Every entry in this file is a machine-learned estimate of what the listed functional would return, not a calculated or measured result. Some random noise has been added.

The surrogate HSE06 number for the neutral-state binding energy of the nearest-neighbour pair of Hf substituting for Cu and Ga on the Cu sublattice in Cu2O is about 1.5 eV.
For the work of separation (relaxed separated slabs minus the joined interface, per unit area, with the impurity on its preferred side) of the interface between Ag(001) and Ta-ended TaN(0001) (ε-TaN structure) containing 10.3 B atoms per square nanometre (remark: not checked against measurements), surrogate r2SCAN yields about 2.2 J/m².
Question: For the nearest-neighbour pair of a single Ge atom replacing Si and F on the C sublattice in 3C-SiC, what is the neutral-pair binding energy (positive when the pair is more stable than its separate neutral parts) in surrogate HSE06? Answer: about 1.5 eV.
With exchange and correlation described by surrogate r2SCAN, the interfacial segregation energy (energy at the preferred interface site, taking the semiconductor interior as zero) for Ga occupying one Si site located at the Si(110)/Ru boundary (remark: an idealized interface) is -1.0 eV.
With surrogate r2SCAN, the work of separation (relaxed, with the impurity staying on whichever surface gives the lower energy) for the In(101)/anti-anatase-type Mo2N(100) junction incorporating Cl at a coverage of 0.86 ML (remark: not checked against measurements) is 0.4 J/m2.
The impurity-modified work of separation that surrogate r2SCAN assigns to the interface between Pd(001) and rutile-type RuO2(100) containing H at 7.2 atoms per nm² (remark: not checked against measurements) is about 1.01 J/m².
Modelling interstitial Cu and one Nb atom in place of a host W atom on neighbouring sites in bulk 2H-WS2 (remark: all defects neutral) with surrogate HSE06, one finds that the defect-defect binding energy is about 1.8 eV.
